Properties predicted by machine learning for possibly hypothetical materials (not calculations):

| Compound | Space group | Case | Theory | Remark | Result |
|---|---|---|---|---|---|
| RbAl(BH4)4 | Fddd | - | ML-r2SCAN | - | G 4.64 GPa |
| magnesium metasilicate | C2/c | - | ML-r2SCAN | - | r2SCAN electronic dielectric constant 2.70 |
| Ta0.83Ge0.17O1.817N0.399 glass | - | - | ML-r2SCAN+rVV10 | a learned potential made the glass | energy of formation from the elements -2.53 eV atom⁻¹ |
| Ti2AlC (0001) [P6_3/mmc] on top of AlGaAs2 (100) [P-4m2] [zincblende (110)] | - | - | ML-r2SCAN+rVV10 with HSE06 band edges | this method failed a lab check | Schottky barrier Φ_n 0.63 eV |
| BaZrS3 | Pnma | (100) surface, from the bulk band edges | ML-HSE06 | - | E_vac − E_VBM 6.69 eV |
| NbSi2 (10-10) [P6_222]/KSmS2 (10-14) [R-3m] junction | - | - | ML-r2SCAN+rVV10 | this method failed a lab check | work of interfacial separation 1.19 J/m² |
| Pb2As2S5 | Pnma | - | ML-HSE06 | - | estimated E_gap 1.97 eV |
| 88SiO2·7.3MgO·3.7La2O3·1K2O glass | - | - | ML-r2SCAN+rVV10 | a learned potential made the glass | mass density 2.61 g/cm^3 |
| junction between Ga0.4375Al0.5625As and In0.125Al0.875As0.125Sb0.875 on In0.0625Ga0.9375As(001) | - | - | ML-HSE06 with spin–orbit coupling | this method failed a lab check | ΔE_v (Al0.5625Ga0.4375As relative to In0.125Al0.875As0.125Sb0.875) -1.01 eV |
| Na0.5Ag0.5NbO3/Ba0.5Sr0.5Sn0.25Ti0.75O3 on Ba0.5Sr0.5Sn0.25Ge0.75O3(001) | - | - | an ML model of a dielectric-dependent hybrid with spin–orbit coupling | this method failed a lab check | ΔE_c (Ba0.5Sr0.5Sn0.25Ti0.75O3 relative to Na0.5Ag0.5NbO3) 0.43 eV |
| C16H8O9Sn3 | P-1 | H vacancy hopping, ion charge: 2, path: the easiest | ML-r2SCAN on a learned potential's paths | - | diffusion energy barrier 0.84 eV |
| Ru2Si on AlN(000-1) | - | - | ML-r2SCAN with HSE06 band edges | this method failed a lab check | Schottky barrier Φ_n 2.51 eV |